Output of a DFT surrogate (not simulated directly)

ML-r2SCAN+rVV10 gives triclinic V₄Ba₃O₁₂ [P1̄, #2] a heat of formation of -3.0 eV per atom.

ML-r²SCAN predicts that cubic Ti₄YCa₃N₄O₄ [P4̄3m, #215] has a shear modulus G of 109 GPa.